ML estimates for possibly hypothetical materials.

| Compound | Space group | Method | Remark | dE_g/dP [meV/GPa] |
|---|---|---|---|---|
| BaSiTe3 | P-1 | ML-r2SCAN+rVV10 | - | -148 |
| La3Tl3In12Te2I12Br14 | P-1 | ML-DFT (r2SCAN) | - | -129 |
| Mn4S5V | I4/m | ML-DFT (r2SCAN) | - | -24 |
| F12Fr4Ga2LiRb | R-3m | ML-DFT (r2SCAN) | - | 157 |
| CaGa2O6Pd | R-3 | ML-DFT (r2SCAN) | - | 14 |
| Mn3O17Sb3Si6 | R-3c | ML-DFT (r2SCAN) | - | -79 |
| CaAg2Te2 | P-3m1 | ML-r2SCAN+rVV10 | - | 49 |
| Sr4Cu2WMoO12 | P4/m | ML-DFT (r2SCAN) | - | -23 |
| NaTaNb12O33 | Amm2 | ML-DFT (r2SCAN) | - | 4 |
| Ca4F24HP3 | P-1 | ML-DFT (r2SCAN) | - | 82 |
| CoLa2O10Ti3 | I-4m2 | ML-DFT (r2SCAN) | - | -24 |
| O16Ti3V5 | Cm | ML-r2SCAN+U | - | -13 |
| HfO34S7Si2Zn35 | P-1 | ML-DFT (r2SCAN) | - | 24 |
| La2P2S3Se3 | P2_1/m | ML-DFT (r2SCAN) | - | -27 |
| Au12F38Se2Sr3 | P3m1 | ML-r2SCAN+rVV10 | - | -8 |
| HoTaO4 | C2/c | ML-DFT (r2SCAN) | 4f levels left out | -3 |
| Cl8Cs2In3Na | Cc | ML-r2SCAN+rVV10 | - | -77 |
| F6HgZn2 | Pa-3 | ML-DFT (r2SCAN) | - | 14 |
| diniobium pentoxide | Cmmm | ML-DFT (r2SCAN) | - | 2 |
| B2H7O5Re | P-1 | ML-r2SCAN+rVV10 | - | -26 |
| As2K4O7 | P6_3/mmc | ML-DFT (r2SCAN) | - | 57 |
| AgBa2Cu3F12 | C2/m | ML-r2SCAN+U | - | -17 |
| BiS3Sb | R3m | ML-r2SCAN+rVV10 | - | -135 |
| HgLiP | P4/n | ML-DFT (r2SCAN) | - | 37 |
| Al2Li6Mg3P4Se19 | Pmna | ML-r2SCAN+rVV10 | - | -25 |
| FeIn2Se2S2 | C2 | ML-r2SCAN+rVV10 | - | 9 |
| Mg4Mo6O15 | P1 | ML-DFT (r2SCAN) | - | -8 |
| Zr2Sb2S7 | Imm2 | ML-r2SCAN+rVV10 | - | -35 |
| Ga3HoLa2O9 | P6_3cm | ML-DFT (r2SCAN) | 4f levels left out | 30 |
| Al5S12Tb3 | Ia-3d | ML-DFT (r2SCAN) | 4f levels left out | -11 |
| FGaMoO4 | C2/m | ML-DFT (r2SCAN) | - | 20 |